Estimated by a model fitted to DFT

Compound & Method & Work of separation [J/m²] \\
\hline
cubic V₃Sn(100) deposited on tetragonal Ta₅Si₃(211) & estimated r²SCAN+rVV10 & 4.3 \\
tetragonal ZnF₂(110) deposited on cubic CeO₂(110) & estimated r²SCAN+rVV10 & 0.8 \\
tetragonal ZrO₂(100) deposited on rhombohedral MgTiO₃(011̄2) & estimated r²SCAN+rVV10 & 2.2 \\
hexagonal MnAs(101̄0) deposited on hexagonal Zr(101̄1) & estimated r²SCAN+rVV10 & 3.2 \\